BiCuCl2 (P21/m)
functional: ML-r2SCAN+rVV10 shifted to the HSE06 gap
refractive index at long wavelengths: 2.53

rubidium lanthanum sulfide Rb₂LaS₄ (I4/mmm)
functional: ML-r2SCAN shifted to the HSE06 gap + SOC
refractive index at long wavelengths: 2.17

magnesium mercury sulfide MgHg₂S₃ (Cmc2₁)
functional: ML-r2SCAN+rVV10 shifted to the HSE06 gap
refractive index at long wavelengths: 2.44

AlScLu₃Y₃S₁₂ (Cm)
functional: ML-r2SCAN shifted to the HSE06 gap
refractive index at long wavelengths: 2.37

Bi₂Zr₆TeO₁₃ (Pbca)
functional: ML-r2SCAN shifted to the HSE06 gap + SOC
refractive index at long wavelengths: 2.53

MnF4 (Pnma)
functional: ML-r2SCAN+U+rVV10 shifted to the HSE06 gap
refractive index at long wavelengths: 1.74

Cs3LiAg2H6 (P-3m1)
functional: ML-r2SCAN shifted to the HSE06 gap
refractive index at long wavelengths: 1.84

cesium lead bismuth chloride CsPbBiCl₆ (P312)
functional: ML-r2SCAN shifted to the HSE06 gap + SOC
refractive index at long wavelengths: 1.85

Ba₅As₂OTe (P1̄)
functional: ML-r2SCAN+rVV10 shifted to the HSE06 gap
refractive index at long wavelengths: 2.62

BiTlRbCsCl₈ (P1̄)
functional: ML-r2SCAN+rVV10 shifted to the HSE06 gap
refractive index at long wavelengths: 1.86

cesium sodium copper arsenide CsNa₃Cu₂As₂ (Pm)
functional: ML-r2SCAN+rVV10 shifted to the HSE06 gap
refractive index at long wavelengths: 2.86

Na3ReH8 (I-42m)
functional: ML-r2SCAN shifted to the HSE06 gap
refractive index at long wavelengths: 1.85

Rb₆HCl₅ (C2/m)
functional: ML-r2SCAN shifted to the HSE06 gap
refractive index at long wavelengths: 1.539

SrHBr₃ (Cmce)
functional: ML-r2SCAN shifted to the HSE06 gap
refractive index at long wavelengths: 1.81

C₄H₆Y₄O (P2₁/c)
functional: ML-r2SCAN+rVV10 shifted to the HSE06 gap
refractive index at long wavelengths: 2.46

KYFe(CN)6 (P-31c)
functional: ML-r2SCAN shifted to the HSE06 gap
refractive index at long wavelengths: 1.72

lead sulfide PbS₃ (P2₁2₁2)
functional: ML-r2SCAN+rVV10 shifted to the HSE06 gap
refractive index at long wavelengths: 3.14

potassium thallium antimonide K₂TlSb (Fm3̄m)
functional: ML-r2SCAN shifted to the HSE06 gap
refractive index at long wavelengths: 3.87

C20H12F4Ti2 (P21/c)
functional: ML-r2SCAN+rVV10 shifted to the HSE06 gap
refractive index at long wavelengths: 1.97

Al₂Te₂IBr (Cm)
functional: ML-r2SCAN shifted to the HSE06 gap + SOC
refractive index at long wavelengths: 2.24

In₃K₆Cs₃I₈Br₄ (Cmc2₁)
functional: ML-r2SCAN+rVV10 shifted to the HSE06 gap
refractive index at long wavelengths: 1.89

GaBe₃AsTe₃ (P3m1)
functional: ML-r2SCAN+rVV10 shifted to the HSE06 gap
refractive index at long wavelengths: 2.84

mercury ruthenium fluoride HgRuF₆ (R3̄)
functional: ML-r2SCAN shifted to the HSE06 gap
refractive index at long wavelengths: 1.81

rubidium yttrium hafnium telluride Rb₂Y₂HfTe₆ (C2/m)
functional: ML-r2SCAN+rVV10 shifted to the HSE06 gap
refractive index at long wavelengths: 2.59

CrSe₂H (R3m)
functional: ML-r2SCAN+U+rVV10 shifted to the HSE06 gap
refractive index at long wavelengths: 3.05

ludwigite-type Cu₂CoO₅B
functional: ML-r2SCAN shifted to the HSE06 gap
refractive index at long wavelengths: 2.21

strontium chromium manganese oxide Sr₂CrMnO₆ (I4/m)
functional: ML-r2SCAN+U shifted to the HSE06 gap
refractive index at long wavelengths: 2.58

C₁₂H₄Cu₂Br₂Cl₄ (C2/c)
functional: ML-r2SCAN+rVV10 shifted to the HSE06 gap
refractive index at long wavelengths: 1.96

YPSe₄ (P1̄)
functional: ML-r2SCAN+rVV10 shifted to the HSE06 gap
refractive index at long wavelengths: 2.54

silver tin fluoride AgSnF₅ (C2/c)
functional: ML-r2SCAN shifted to the HSE06 gap
refractive index at long wavelengths: 1.501

Na3LiZn2Sn2S8 (P-421m)
functional: ML-r2SCAN+rVV10 shifted to the HSE06 gap
refractive index at long wavelengths: 2.15

SnSr₂AsP (P2₁/m)
functional: ML-r2SCAN+rVV10 shifted to the HSE06 gap
refractive index at long wavelengths: 3.08